- 1L-MoTe2 on a Pb(100) electrode: ML-r2SCAN+rVV10 unrelaxed work of separation 0.38 J/m²
- GeMn2Ga5 (I4/mmm): ML-r²SCAN estimated band gap 0.00 eV
- BeTe3Pd (P6/mmm): ML-r2SCAN, quasi-harmonic to first order mean linear thermal expansion at 300 K by r2SCAN 12.6 10⁻⁶/K
- YSi4Sn2N9 (P6_3mc): ML-r²SCAN energy of formation -0.92 eV per atom